Surrogate-model predictions for known or invented materials:

ML-r2SCAN+rVV10 predicts that the (0001) facet of Bi₆Pd₂Pt (P3̄1m) has a surface energy per unit area of 0.63 J/m².
ML-r2SCAN+rVV10 with HSE06 band edges predicts that the indium oxide (112̄0) (corundum type)–iridium(111) interface has an n-type Schottky barrier height of -0.07 eV.
ML-r2SCAN+U gives CaMn₄O₅ (I4/m) a predicted band-gap energy of 2.46 eV.
ML-r2SCAN gives Fe3ReF8 (P-1) a K0 of 65 GPa.
ML-vdW-DF3-opt2 gives NbPPd (Pnma) a formation enthalpy of -0.82 eV atom⁻¹.
ML-HSE06+SOC predicts that the junction between gallium arsenide and Ga₀.₇₅Al₀.₂₅As grown on InP(001) (remark: this method failed a lab check) has a band offset VBM(GaAs) − VBM(Al₀.₂₅Ga₀.₇₅As) of 0.14 eV.
ML-r2SCAN+rVV10 gives amorphous Nb₂O₅–Al₂O₃ (51 mol% Nb₂O₅, 49 mol% Al₂O₃) (remark: a learned potential made the glass) an energy of formation from the elements of -3.00 eV atom⁻¹.
ML-r2SCAN gives I dissolved in Al at 400 K an intergranular segregation free energy of -1.81 eV.
ML-r2SCAN+rVV10 gives amorphous Fe₃₄Zr₃₃Te₂₀Se₁₃ (remark: a learned potential made the glass) a Young's modulus of 72 GPa.
ML-HSE06+SOC predicts that Si0.75Ge0.125Sn0.125/Si0.3125Ge0.6875 on Si(001) (remark: this method failed a lab check) has a band offset VBM(Si₀.₇₅Ge₀.₁₂₅Sn₀.₁₂₅) − VBM(Si₀.₃₁₂₅Ge₀.₆₈₇₅) of -0.11 eV.
ML-r2SCAN predicts that Ga₂LaRhZn (I4̄m2) has an unscreened plasma frequency of 4.66 eV.
ML-r2SCAN predicts that AgCuNi₄Zr (P4̄n2) has an unscreened plasma frequency of 3.31 eV.
ML-HSE06, on the structure from r2SCAN+U predicts that AsCaCoO₅ (P1̄) has a high-frequency relative permittivity of 4.12.
ML-r2SCAN predicts that amorphous SiO₂-Al₂O₃-Y₂O₃ (molar ratio 86.4:9.7:4) (remark: a learned potential made the glass) has a total dielectric constant (electronic + ionic) of 4.96.
ML-r2SCAN+U gives KMnClO4 (P-1) a hole effective mass of 11.8 mₑ.
ML-r2SCAN predicts that Mg₅Pd₆Si (Immm) has a rigidity modulus of 33.1 GPa.